Predictions of a model fitted to DFT for materials that may not exist.

crystal	symmetry	system	method	remark	result
amorphous In24Ta7Ti69	-	-	ML-r²SCAN+rVV10	a learned potential made the glass	formation energy 0.02 eV/atom
MgScReN4 (magnesium scandium rhenium nitride)	No. 63	(010) slab	ML-r²SCAN+rVV10	-	ionization energy 6.04 eV
CuNiAs2O7	No. 14	-	ML-r²SCAN+U	-	hole mass 13.6 m_e
BaPdTeO6	No. 149	-	ML-r2SCAN meta-GGA	-	bulk modulus 102 GPa
CoCrWO6	P42nm	-	ML-r²SCAN+U	-	estimated band gap 1.30 eV
V4Bi3SbO16	No. 109	-	ML-HSE06 hybrid DFT	-	estimated band gap 3.14 eV
SrCdSe4 (strontium cadmium selenide)	No. 125	at 300 K	ML-r²SCAN+rVV10	-	isotopically pure lattice thermal conductivity 1.70 W/(m K)
LiCuIn4 intermetallic	No. 97	single Cu ↔ Li site swap, charge: 0	ML-r2SCAN meta-GGA	-	energy to exchange two nearby atoms 0.20 eV
SrPd2Tl2	Pnma	-	ML-r2SCAN meta-GGA	-	bulk modulus 60 GPa
antimonous sulfate	No. 14	H_i	ML-r²SCAN with HSE06 band edges	further charges may be stable	transition level above valence band (+1/0) 3.41 eV
Li2(OH)I	No. 62	-	ML-r2SCAN meta-GGA	-	mean lattice thermal conductivity with one isotope of each element at 300 K by the Boltzmann equation in r2SCAN 1.57 W/(m K)
Ba2CaSi2O6	No. 166	-	ML-r2SCAN meta-GGA	-	shear modulus 54 GPa
Fr2S (francium sulfide)	No. 62	at 300 K	ML-r²SCAN+rVV10	-	isotopically pure lattice thermal conductivity 0.47 W/(m K)
amorphous Ce60Zn23Si17 oxide	-	-	ML-r2SCAN meta-GGA	a learned potential made the glass	formation energy -2.51 eV/atom
Ta3Sb4Se3	No. 229	-	ML-r²SCAN+rVV10	-	formation energy -0.33 eV/atom
ErGa2 deposited on ZnSe(110)	-	-	ML-r²SCAN with HSE06 band edges	this method failed a lab check; 4f levels left out	electron barrier 0.58 eV